Properties predicted by machine learning for materials that may not exist (not calculations).

ML-HSE run on RbCuCoO₂ in P2/c finished: reflectance below the gap = 0.10
ML-HSE run on Sr(AsF6)2 in P-4m2 finished: reflectance below the gap = 0.025
ML-HSE run on HfTi₄V₆O₁₆ in R3̄m finished: reflectance below the gap = 0.20
ML-HSE run on C₁₅H₁₃N₃ in P2₁ finished: reflectance below the gap = 0.07